ML-r²SCAN+rVV10 with HSE06 band edges gives substitutional selenium on the tellurium site (Se_{Te}) in tetragonal BaTe3 (barium tritelluride) in P-421m (in the growth that favours it most) (remark: further charges may be stable) a formation energy with Fermi level in mid gap of 0.08 eV.
an ML model of the study of a defect (r²SCAN+rVV10, against HSE06's band edges) gives copper in an interstitial position (Cu_{i}) in tetragonal ZnIn2SnAs4 in I-42m (remark: further charges may be stable) a defect's formation energy in mid-gap, under the growth that favours it of 0.88 eV.
an ML model of the study of a defect (r²SCAN+rVV10, against HSE06's band edges) gives interstitial Li in As2Te2S in R-3m (remark: further charges may be stable) a defect's formation energy in mid-gap, under the growth that favours it of 0.88 eV.
ML-r²SCAN with HSE06 band edges gives Ru vacancy in RuO2 in I41/amd (in the growth that favours it most) (remark: further charges may be stable) a formation energy with Fermi level in mid gap of 2.99 eV.